Machine-learning estimates, not calculations

[ML-predicted HSE06] wurtzite AlN (P63mc), N_Al-S_N complex (remark: shallow levels aren't counted): location of ε(+1/0) above the valence band edge = 2.48 eV
[ML-HSE06] monoclinic HfO2, Hf on O's site next to Se on O's site (remark: shallow levels aren't counted): energy of the +1/0 transition above the valence band top = 3.89 eV
[ML-HSE06] 4H-SiC (P63mc), nearest-neighbor pair of the carbon vacancy and ruthenium on the silicon site (remark: shallow levels aren't counted): E(0/-1) − E_VBM = 2.05 eV
[estimated HSE06] β-Ga2O3, one Ca atom in place of a host Ga atom with a single Ni atom replacing Ga as its nearest neighbour (remark: shallow levels aren't counted): position of the 0/-1 level above the VBM = 1.55 eV